# Machine-learning estimates for possibly hypothetical materials (not calculations)

formula & functional & remark & result \\
\hline
melt-quenched amorphous Si–La–O–N (26.2 at.% Si, 12.9 at.% La, 39.6 at.% O and 21.3 at.% N) & ML-HSE06 hybrid DFT & a learned potential made the glass & predicted band gap including tail states 4.33 eV \\
amorphous As86Ta14 oxide & ML-HSE06 hybrid DFT & a learned potential made the glass & predicted band gap including tail states 4.41 eV \\
melt-quenched amorphous Ge–Ta–O–N (35 at.% Ge, 1.1 at.% Ta, 46 at.% O and 17.9 at.% N) & ML-r2SCAN meta-GGA & a learned potential made the glass & predicted band gap including tail states 2.54 eV \\
amorphous Si97Ti3 oxynitride with 12% N & ML-r2SCAN meta-GGA & a learned potential made the glass & predicted band gap including tail states 2.90 eV \\
amorphous Si36Mg27Al21Ta16 oxynitride with 40% N & ML-r2SCAN meta-GGA & a learned potential made the glass & predicted band gap including tail states 2.88 eV \\
amorphous Si83Ti9Al8 oxide & ML-HSE06 hybrid DFT & a learned potential made the glass & predicted band gap including tail states 4.97 eV \\
amorphous Sb63Al37 oxynitride with 10% N & ML-HSE06 hybrid DFT & a learned potential made the glass & predicted band gap including tail states 3.29 eV \\
melt-quenched amorphous SiSeS (atomic ratio Si:Se:S = 31:43:26) & ML-r²SCAN+D3 & a learned potential made the glass & predicted energy gap excluding band tails 2.59 eV \\
melt-quenched amorphous Si15.3Ti10.5Al9.1O65.2 & ML-HSE06 hybrid DFT & a learned potential made the glass & predicted band gap including tail states 4.41 eV \\
melt-quenched amorphous GeTeSe (atomic ratio Ge:Te:Se = 26:19:55) & ML-r²SCAN+D3 & a learned potential made the glass & predicted energy gap excluding band tails 1.47 eV \\
melt-quenched amorphous Ge15.4Sr12.2Sc11.8O60.6 & ML-HSE06 hybrid DFT & a learned potential made the glass & predicted band gap including tail states 4.91 eV \\
melt-quenched amorphous Si25.5Sc6.9Ti2.1O65.5 & ML-HSE06 hybrid DFT & a learned potential made the glass & predicted band gap including tail states 5.06 eV \\
amorphous Si50Al39La11 oxide & ML-r2SCAN meta-GGA & a learned potential made the glass & predicted band gap including tail states 4.29 eV \\
amorphous Sb62Ge38 & ML-HSE06 hybrid DFT & a learned potential made the glass & predicted energy gap excluding band tails 1.27 eV \\
melt-quenched amorphous Al32.6Mg9.2O58.2 & ML-r2SCAN meta-GGA & a learned potential made the glass & predicted band gap including tail states 3.90 eV \\
non-crystalline Sc$_2$O$_3$–SiO$_2$–Ta$_2$O$_5$–Y$_2$O$_3$ (25.2 mol% Sc$_2$O$_3$, 47.3 mol% SiO$_2$, 22.9 mol% Ta$_2$O$_5$, 4.6 mol% Y$_2$O$_3$) & ML-r2SCAN meta-GGA & a learned potential made the glass & predicted band gap including tail states 3.98 eV \\
amorphous Ge28As16Se56 & ML-r²SCAN+D3 & a learned potential made the glass & predicted energy gap excluding band tails 1.59 eV \\
melt-quenched amorphous GaGeTeSe (atomic ratio Ga:Ge:Te:Se = 6:33:33:28) & ML-HSE06 hybrid DFT & a learned potential made the glass & predicted energy gap excluding band tails 1.54 eV \\
melt-quenched amorphous Si–Sc–Ti–O–N (27.7 at.% Si, 8.1 at.% Sc, 2.7 at.% Ti, 38.8 at.% O and 22.8 at.% N) & ML-r2SCAN meta-GGA & a learned potential made the glass & predicted band gap including tail states 2.36 eV \\
melt-quenched amorphous GeSeS (atomic ratio Ge:Se:S = 13:67:20) & ML-HSE06 hybrid DFT & a learned potential made the glass & predicted energy gap excluding band tails 2.47 eV \\
melt-quenched amorphous Si20Al12.2Sr4.8O63 & ML-r2SCAN meta-GGA & a learned potential made the glass & predicted band gap including tail states 4.48 eV \\
melt-quenched amorphous SiAsSbSe (atomic ratio Si:As:Sb:Se = 11:16:12:61) & ML-HSE06 hybrid DFT & a learned potential made the glass & predicted energy gap excluding band tails 2.34 eV \\
melt-quenched amorphous GaGe (atomic ratio Ga:Ge = 41:59) & ML-r²SCAN+D3 & a learned potential made the glass & predicted energy gap excluding band tails 1.53 eV \\
melt-quenched amorphous Ta16.8Si11.2La3.1O68.9 & ML-HSE06 hybrid DFT & a learned potential made the glass & predicted band gap including tail states 4.98 eV \\
melt-quenched amorphous Si18.2Sc15.3Y2.9O63.6 & ML-r2SCAN meta-GGA & a learned potential made the glass & predicted band gap including tail states 4.36 eV \\
melt-quenched amorphous Si–Y–La–O–N (16.3 at.% Si, 15.5 at.% Y, 7 at.% La, 50.8 at.% O and 10.4 at.% N) & ML-HSE06 hybrid DFT & a learned potential made the glass & predicted band gap including tail states 4.52 eV \\
melt-quenched amorphous Si–Al–Y–O–N (19.2 at.% Si, 18 at.% Al, 3.7 at.% Y, 35.5 at.% O and 23.6 at.% N) & ML-r2SCAN meta-GGA & a learned potential made the glass & predicted band gap including tail states 3.38 eV \\
amorphous Si85La15 oxynitride with 18% N & ML-HSE06 hybrid DFT & a learned potential made the glass & predicted band gap including tail states 4.73 eV \\
melt-quenched amorphous Si–Sc–Ti–Ta–O–N (28.4 at.% Si, 4.7 at.% Sc, 2.2 at.% Ti, 1.1 at.% Ta, 49 at.% O and 14.6 at.% N) & ML-HSE06 hybrid DFT & a learned potential made the glass & predicted band gap including tail states 3.72 eV \\
amorphous S57Ti43 oxide & ML-r2SCAN meta-GGA & a learned potential made the glass & predicted band gap including tail states 2.63 eV \\
melt-quenched amorphous AsTeS (atomic ratio As:Te:S = 22:26:52) & ML-HSE06 hybrid DFT & a learned potential made the glass & predicted energy gap excluding band tails 1.94 eV \\
melt-quenched amorphous Al24.5La12.6Ge2.4O60.5 & ML-r2SCAN meta-GGA & a learned potential made the glass & predicted band gap including tail states 4.11 eV \\